# Machine-learning estimates for possibly hypothetical materials (not simulated directly)

| formula | space group | system | method | result |
|---|---|---|---|---|
| H2ThN2 | P-3m1 | - | ML-r²SCAN | isotope-pure κph at T = 300 K, averaged over directions (BTE, r2SCAN) 10.1 W/m·K |
| CaMnHfO₄ | Pmc2₁ | calculated at 300 K | ML-r2SCAN+U | κL (isotopically pure) 3.8 W/m·K |
| Ge₂SnTeS₂ | Cmc2₁ | - | ML-r2SCAN+rVV10 | isotope-pure κph at T = 300 K, averaged over directions (BTE, r2SCAN) 1.69 W/m·K |
| Rb₄ZnP₂ | R3̄m | temperature: 300 | ML-r²SCAN | isotope-pure κph at T = 300 K, averaged over directions (BTE, r2SCAN) 0.99 W/m·K |
| B₂H₃C₂OF₃ | P2₁/c | calculated at 300 K | ML-r²SCAN | κL (isotopically pure) 1.45 W/m·K |
| CdIn₂SiP₄ | I4̄ | temperature: 300 | ML-r2SCAN+rVV10 | isotope-pure κph at T = 300 K, averaged over directions (BTE, r2SCAN) 18.1 W/m·K |
| Pb7Bi4Te11S2 | P-1 | temperature: 300 | ML-r2SCAN+rVV10 | isotope-pure κph at T = 300 K, averaged over directions (BTE, r2SCAN) 0.57 W/m·K |
| Cs₃TaSe₄ | Pnma | calculated at 300 K | ML-r2SCAN+rVV10 | κL (isotopically pure) 0.246 W/m·K |
| LiErCl₄ | Pmn2₁ | calculated at 300 K | ML-r2SCAN+rVV10 | κL (isotopically pure) 1.34 W/m·K |
| Li₄AlCd₈B₃Se₁₆ | Pnma | calculated at 300 K | ML-r²SCAN | κL (isotopically pure) 1.15 W/m·K |
| BaSr₂Mn₃O₉ | P6₃cm | - | ML-r²SCAN | isotope-pure κph at T = 300 K, averaged over directions (BTE, r2SCAN) 3.4 W/m·K |
| KMg₃MnSiO₆ | Pba2 | calculated at 300 K | ML-r²SCAN | κL (isotopically pure) 3.3 W/m·K |